Predictions of a model fitted to DFT for possibly hypothetical materials (not first-principles results):

crystal; space group; system; functional; remark; result
ScInS3; #36; platinum substitutional on sulfur (PtS), at the chemical potential limit most favorable to the defect; ML-r²SCAN+rVV10 with HSE06 band edges; further charges may be stable; formation energy with Fermi level in mid gap 2.43 eV
BaV8O21; #2; zirconium substitutional on vanadium (Zr_V); an ML model of the study of a defect (r²SCAN, against HSE06's band edges); further charges may be stable; defect's formation energy in mid-gap, under the growth that favours it 2.08 eV
Cs3Y(PO4)2; #4; zirconium substitutional on yttrium (ZrY), at the chemical potential limit most favorable to the defect; ML-r²SCAN with HSE06 band edges; further charges may be stable; formation energy with Fermi level in mid gap -0.63 eV
BaGd2Si3O10; #11; vanadium substitutional on gadolinium, at the chemical potential limit most favorable to the defect; ML-r²SCAN with HSE06 band edges; further charges may be stable; formation energy with Fermi level in mid gap 1.20 eV